README: all listed values are machine-learned estimates of what the stated method would give and should not be cited as calculations or measurements. Some random noise has been added.

Checked the ML-HSE06 association energy (energy released on pairing, with all species neutral) for an interstitial H atom in the first coordination shell of Sc at a site normally held by Ga in GaAs and got 0.7 eV.
ML-HSE06 pair binding energy for the Ti interstitial as a nearest neighbour of Si substituting for Al in AlAs (F-43m) (remark: all defects neutral): 0.47 eV.
The pairwise binding energy that ML-HSE06 assigns to substitutional vanadium on the Al site adjacent to an interstitial F atom in zinc-blende AlAs (remark: all defects neutral) is 2.4 eV.
Entry for O at an interstitial site and a single Mo interstitial in adjacent positions in the litharge-type SnO lattice: ML-HSE06 binding energy (energy released when two neutral defects form a neutral pair) = about 0.31 eV.
For a defect pair in monolayer WS2 with a single Au adatom next to one Sb atom in place of a host S atom (remark: all defects neutral), the pairwise binding energy at the ML-HSE06 level of theory is about 1.0 eV.
Checked the ML-HSE06 defect-pair binding energy for one Te atom in place of a host O atom adjacent to S substituting for O in θ-Al2O3 (remark: all defects neutral) and got -1.8 eV.
With exchange and correlation described by ML-HSE06, the pair binding strength (energy by which the neutral pair lies below its separate neutral constituents) for a vacancy left by a missing Ga atom in InGaAs2 (P-4m2) after capturing the B_i defect is 3.6 eV.
With exchange and correlation described by ML-HSE06, the binding energy (cost of moving the two defects far apart, all species neutral) for a complex of an interstitial Ti atom and the Li_Y substitutional defect at nearest-neighbour separation in bixbyite Y2O3 is 8.16 eV.
If you need the pairing energy (isolated neutral defects minus neutral pair, positive if bound) for a defect pair in AlAs with a single Co interstitial next to the Pd_i defect, ML-HSE06 gives 0.9 eV.
Within ML-HSE06, the binding energy (neutral pair relative to its separate neutral parts, positive if bound) for the nearest-neighbour pair of a vacant O site and substitutional As on the O site in ZrO2 comes to 3.44 eV.
ML-HSE06 predicts the pair binding energy for a pair of adjacent defects in InGaAs2 (P-4m2) comprising a single N atom replacing As and a single Au atom replacing Ga (remark: all defects neutral) to be 0.10 eV.
The pairwise binding energy obtained with ML-HSE06 for F occupying one N site and the vanadium-on-Ga substitution side by side in GaN (P63mc) (remark: all defects neutral) is 0.1 eV.
In ML-HSE06, the binding energy associated with Te on the As sublattice and B at an interstitial site on neighbouring sites in BAs (remark: all defects neutral) is -0.13 eV.
Q: What is the ML-HSE06 binding energy (separated minus paired, all defects neutral) for the 1NN complex of one Ni atom in place of a host Sc atom with interstitial B in bixbyite Sc2O3? A: 3.6 eV.
[ML-HSE06] The pair dissociation energy (energy needed to split the neutral pair into isolated neutral defects) for a defect pair in GaN with an extra Hf atom between lattice sites next to an interstitial Mn atom is about 1.7 eV.
According to ML-HSE06, the pairwise binding energy for substitutional P on the Y site as a nearest neighbour of the Zn interstitial in bixbyite Y2O3 (remark: all defects neutral) equals 3.24 eV.
